Machine-learning estimates, not calculations

AlB2-type YSi<sub>2</sub> (11-20) with a TaN (10-10) (P-62m) overlayer by ML-estimated r2SCAN+rVV10 => work of separation (WoS) 2.8 J m-2
tetragonal Cu<sub>2</sub>CdSiTe<sub>4</sub> (001) with a cubic TiC (100) overlayer by ML-estimated r2SCAN+rVV10 (remark: this method failed a lab check: work of separation) => work of separation (WoS) 1 J m-2
B2 HoRh (100) with an oP<sub>10</sub>-CrB<sub>4</sub> (101) overlayer by ML-estimated r2SCAN+rVV10 => work of separation (WoS) 4.1 J m-2
fluorite CaF<sub>2</sub> (110) with an orthorhombic La<sub>3</sub>TaO<sub>7</sub> (001) overlayer by ML-estimated r2SCAN+rVV10 => work of separation (WoS) 1.7 J m-2
Fm-3m Au(110) on Fdd2 Y3Ge5(010) by ML-estimated r2SCAN+rVV10 => work of separation (WoS) 2.4 J m-2
Pm-3m TmTl(100) on Fm-3m PbSe(100) by ML-estimated r2SCAN+rVV10 (remark: this method failed a lab check: work of separation) => work of separation (WoS) 1.9 J m-2
cubic PbTiO<sub>3</sub> (110) with an orthorhombic MgGeN<sub>2</sub> (010) overlayer by ML-estimated r2SCAN+rVV10 => work of separation (WoS) 1.7 J m-2
tetragonal Ca<sub>4</sub>As<sub>2</sub>O (001) with a cubic RbCl (100) overlayer by ML-estimated r2SCAN+rVV10 => work of separation (WoS) 0.7 J m-2
I4/mmm In(101) on Fm-3m LaMg3(111) by ML-estimated r2SCAN+rVV10 => work of separation (WoS) 2.2 J m-2
marcasite-type NiSb<sub>2</sub> (010) with a C49 ZrSi<sub>2</sub> (010) overlayer by ML-estimated r2SCAN+rVV10 => work of separation (WoS) 2.2 J m-2
Fm-3m Ir(110) on P63mc MoN(10-11) by ML-estimated r2SCAN+rVV10 => work of separation (WoS) 4.3 J m-2
F-43m ZnS(100) on I41/a SrMoO4(001) by ML-estimated r2SCAN+rVV10 => work of separation (WoS) 0.8 J m-2